Note: every value here is a machine-learned estimate of the named method's result; none was calculated or measured. Some random noise has been added.

In the estimated r2SCAN description of Se at a site normally held by Si at the SiGe(110) face beneath a layer of ScSi (remark: an idealized interface), the segregation energy per dopant atom is -3.5 eV.
Estimated r2SCAN interfacial segregation energy for the Cu_i defect placed at the Ag-on-Ge(001) interface (remark: an idealized interface): -0.8 eV.
The estimated r2SCAN result for the bulk-to-interface transfer energy (dopant energy at the best interface site minus that in the semiconductor) of an interstitial Cu atom at the buried interface of V-covered Ge(001) (remark: an idealized interface) is -1.7 eV.
Estimated r2SCAN interfacial segregation energy for the Cu3Se2/Si(001) heterointerface hosting Mo at an interstitial site (remark: an idealized interface): -1.7 eV.
Using estimated r2SCAN, we find that the interfacial segregation energy (energy at the preferred interface site, taking the semiconductor interior as zero) for Al at a site normally held by Ge at the buried interface of Y-covered Ge(111) (remark: an idealized interface) is -0.61 eV.
Result for the Bi_Ge substitutional defect placed at the Os (hcp)-on-Ge(001) interface (remark: an idealized interface), estimated r2SCAN level, interfacial segregation energy: about -0.9 eV.
If you need the segregation energy (minimum dopant energy over interface sites minus its energy within the semiconductor) for S at a site normally held by Si placed at the Ti2N-on-Si(001) interface (remark: an idealized interface), estimated r2SCAN gives -3.0 eV.
Our estimated r2SCAN estimate of the segregation energy (dopant energy at the best interface site minus that inside the semiconductor) for interstitial S at the buried interface of Ga-covered Ge(001) (remark: an idealized interface) is -2.8 eV.
